These calculated values have been blurred a little, so none is exact

| crystal | space group | case | theory | remark | result |
|---|---|---|---|---|---|
| crystalline InGaZnO4, with Ga and Zn ordered in rows | - | mobile interstitial Sb, q = +5 | approximate r2SCAN | In r2SCAN a form with the displaced host atom further from the guest, or the host further rearranged, lies up to 0.8 eV below the lowest compact form; The lowest form's or the saddle's largest moves, in the smaller cell and then in HSE06, add up to over 0.8 Å, so HSE06's value is less sure | migration barrier (along [0 1 0]) 1.84 eV |
| α-Al2O3 | R-3c | Si on Al's site next to Si on Al's site | approximate HSE06 | - | binding energy (positive if they attract) (between neutral defects) 2.37 eV |
| β-Si3N4 | - | titanium on the silicon site beside germanium replacing a silicon atom | approximate HSE06 | - | 0/-1 level below the conduction band minimum 2.05 eV |
| wurtzite AlN | - | complex of Zr at an Al site and a N atom at an interstitial site | approximate HSE06 | - | location of ε(+1/0) above the valence band edge 2.03 eV |
| bulk hexagonal BN | - | vacancy on the N site beside Be at a B site | approximate HSE06 | - | binding energy of the pair in charge state -1 1.61 eV |
| zinc-blende GaAs | - | one O atom in place of a host As atom adjacent to the Zn_Ga substitutional defect | approximate HSE06 | - | stabilization energy of the pair in O_As(+1) + Zn_Ga(-1) → O_As–Zn_Ga(0) 1.29 eV |
| 4H-SiC | P63mc | C on Si's site next to vanadium (V, which isn't a vacancy) on Si's site | approximate DFT-HSE06 | - | ε(0/-) − Ev 2.03 eV |
| hexagonal La2O3 | - | nearest-neighbor pair of Y in place of one La atom and Hf in place of one La atom | approximate HSE06 | - | energy gain upon Hf_La(-1) + Y_La(0) → Hf_La–Y_La(-1) 0.35 eV |
| diamond cubic Si | Fd-3m | Ge at a site normally held by Si adjacent to interstitial F | approximate HSE06 | - | binding energy when E_F lies at the conduction band's bottom -0.16 eV |
| monoclinic HfO2 | P21/c | substitutional La on the Hf site and Ca at a site normally held by Hf side by side | approximate HSE06 | the host may rearrange around Ca_Hf–La_Hf(0); the host may rearrange around Ca_Hf(0) | binding energy for all-neutral constituents 0.86 eV |
| wurtzite GaN | - | H atom at an interstitial site beside substitutional O on the N sublattice | approximate HSE06 | - | binding energy evaluated at the valence band's top -0.28 eV |
| α-quartz SiO2 | - | S atom occupying an O site beside C replacing an O atom | approximate HSE06 | C_O–S_O(+3) may not be converged; the host may rearrange around C_O–S_O(+2) | +3/+2 ionization level above the VBM -0.05 eV |
| cubic Sc2O3 | - | substitutional fluorine on the oxygen sublattice beside a fluorine atom occupying an oxygen site | approximate HSE06 | - | binding energy (attraction positive) for F_O(-1) + F_O(-1) → F_O–F_O(-2) 0 eV |
| HfZrO4 | Pc | Ga_Hf substitutional defect immediately neighbouring one Al atom in place of a host Hf atom, an ordered alloy | approximate HSE06 | - | binding energy (positive if they attract) (Al_Hf(-1) + Ga_Hf(-1) → Al_Hf–Ga_Hf(-2)) 0.01 eV |
| C | Fd-3m | complex of Al at a C site and a Sn atom occupying a C site | approximate HSE06 | - | binding energy (positive if they attract) (between neutral defects) 0.37 eV |
| diamond-cubic Ge | Fd-3m | As on Ge's site next to a vacancy of Ge | approximate HSE06 | - | transition level above valence band (-2/-3) 0.71 eV |